Estimates from a network trained on simulations for possibly hypothetical materials

When a P_Te center in Cd4TeSe2S (space group No. 121) is calculated with ML-DD-RSH-CAM (remark: further charges may be stable), the donor level (0/1+) below E_c is 1.52 eV.
We ran ML-r2SCAN+rVV10 with HSE06 band edges on a Ni_Bi center in bismuth iodide (space group No. 148) (remark: further charges may be stable) and found that its donor level (0/1+) below E_c is 2.78 eV.
We ran ML-r2SCAN with HSE06 band edges on a H_i center in Ba2GaNbO6 (space group No. 225) (remark: further charges may be stable) and found that its donor level (0/1+) below E_c is 0.87 eV.
We ran ML-r2SCAN with HSE06 band edges on a F_i center in NH4FrF2 (space group No. 62) (remark: further charges may be stable) and found that its donor level (0/1+) below E_c is 5.15 eV.
When a Br_O center in strontium peroxide (space group No. 62) is calculated with ML-HSE06 (remark: further charges may be stable), the donor level (0/1+) below E_c is 3.38 eV.
When an O_S center in Mg4O3S (space group No. 31) is calculated with ML-r2SCAN+rVV10 with HSE06 band edges (remark: further charges may be stable), the donor level (0/1+) below E_c is 4.13 eV.
When a V_Cl center in lithium hydroxychloride (space group No. 62) is calculated with ML-HSE06 (remark: further charges may be stable), the donor level (0/1+) below E_c is 1.71 eV.
When Cl on Te's site in AgBi2Te3Cl (space group P21/m) is calculated with ML-r2SCAN+rVV10 with HSE06 band edges (remark: further charges may be stable), the donor level (0/1+) below E_c is 0.00 eV.